Machine-learning estimates, not calculations

| Compound | Space group | Case | Functional | Migration barrier [eV] |
|---|---|---|---|---|
| zinc-blende aluminium arsenide | F-43m | Ga–vacancy pair moving on the Al sublattice, 3- charge state | surrogate DFT-r2SCAN | 1.95 |
| 4H-carborundum | P63mc | Re–vacancy pair moving on the Si sublattice, 2+ charge state | ML-estimated DFT-r2SCAN | 5 |